# Predictions of a model fitted to DFT for materials that may not exist (not simulated directly)

## Mg2Pd3Sn [R-3m, No. 166]
ML-r2SCAN results
ε_2 at 1.25 eV excluding the intraband (Drude) term: 38.0

## Zr2Pt2In [P3]
ML-r2SCAN results
ε_2 at 1.25 eV excluding the intraband (Drude) term: 29.8

## W2Ga2Mg [P-3m1, No. 164]
ML-r2SCAN results
ε_2 at 1.25 eV excluding the intraband (Drude) term: 19.7

## NiPt2Sn [P4/mmm, No. 123]
ML-r2SCAN results
ε_2 at 1.25 eV excluding the intraband (Drude) term: 50.1

## Sr2Pd6SnSb [P4mm, No. 99]
ML-r2SCAN results
ε_2 at 1.25 eV excluding the intraband (Drude) term: 20.6

## Zr5O2Pt [I4/mcm]
ML-r2SCAN results
ε_2 at 1.25 eV excluding the intraband (Drude) term: 31.4

## Sc3AlO [Cmcm, No. 63]
ML-r2SCAN results
ε_2 at 1.25 eV excluding the intraband (Drude) term: 16.5

## Ti2Ge3 [P63/mmc, No. 194]
ML-r2SCAN results
ε_2 at 1.25 eV excluding the intraband (Drude) term: 30.9

## Pd8Pt2Si [C2/m, No. 12]
ML-r2SCAN results
ε_2 at 1.25 eV excluding the intraband (Drude) term: 40.3

## In3PdB2 [C2/m, No. 12]
ML-r2SCAN results
ε_2 at 1.25 eV excluding the intraband (Drude) term: 37.2

## ZnIn2Ga8 [P4/mmm]
ML-r2SCAN results
ε_2 at 1.25 eV excluding the intraband (Drude) term: 66

## In8N2Ga [Cm, No. 8]
ML-r2SCAN results
ε_2 at 1.25 eV excluding the intraband (Drude) term: 43.2

## LaCu2GaSi [P4/nmm, No. 129]
ML-r2SCAN results
ε_2 at 1.25 eV excluding the intraband (Drude) term: 15.5

## Tb2NiZn3Ge4 [P-4m2]
ML-r2SCAN results
ε_2 at 1.25 eV excluding the intraband (Drude) term: 31.1

## TbIr4As12 [Im-3, No. 204]
ML-r2SCAN results
ε_2 at 1.25 eV excluding the intraband (Drude) term: 5.63

## Ag4Cu5 [I4/mmm, No. 139]
ML-r2SCAN results
ε_2 at 1.25 eV excluding the intraband (Drude) term: 1.69

## NdAuSb [P63/mmc]
ML-r2SCAN results
ε_2 at 1.25 eV excluding the intraband (Drude) term: 22.3

## Sr2Zr2NbN2 [Amm2, No. 38]
ML-r²SCAN+rVV10 results
ε_2 at 1.25 eV excluding the intraband (Drude) term: 18.1

## Sr2RuCu3Si4 [P-4m2, No. 115]
ML-r2SCAN results
ε_2 at 1.25 eV excluding the intraband (Drude) term: 27.5

## LaNi2Ga3 [P6/mmm]
ML-r2SCAN results
ε_2 at 1.25 eV excluding the intraband (Drude) term: 16.5

## BaZrAlAg3 [P-3m1, No. 164]
ML-r²SCAN+rVV10 results
ε_2 at 1.25 eV excluding the intraband (Drude) term: 21.3

## Mg3ZnIn2 [P4/mmm]
ML-r2SCAN results
ε_2 at 1.25 eV excluding the intraband (Drude) term: 17.7

## La5GeBi4 [I4/m, No. 87]
ML-r²SCAN+rVV10 results
ε_2 at 1.25 eV excluding the intraband (Drude) term: 12.0

## Ga4SbTe2Se [P2/m, No. 10]
ML-r²SCAN+rVV10 results
ε_2 at 1.25 eV excluding the intraband (Drude) term: 13.6